Y2Ga4AsP2Pd2 (Pmmm)
functional: ML-r²SCAN
formation energy: -0.80 eV/atom

Ru2La2Si2C (C2/m)
functional: ML-r²SCAN+rVV10
formation energy: -0.77 eV/atom